Surrogate-model predictions (not first-principles results).

compound & symmetry & system & method & result \\
\hline
SbCuS2 & P21/c & at 300 K & ML-DFT (r2SCAN) & κ_ph ∥ c 1.62 W/mK \\
KV2 & Cmcm, no. 63 & - & ML-DFT (r2SCAN) & elastic modulus c11 46 GPa \\
MgHf4N5 & R-3m, no. 166 & - & ML-DFT (r2SCAN) & plasma frequency along the direction where it is lowest 3.79 eV \\
Nb2NiSi2 & Cmcm, no. 63 & - & ML-DFT (r2SCAN) & atomisation energy per atom 6.11 eV per atom \\